| formula | symmetry | theory | m_h* [mₑ] |
|---|---|---|---|
| ZnRb2H4 | Pnma, no. 62 | ML-DFT-r2SCAN | 2.8 |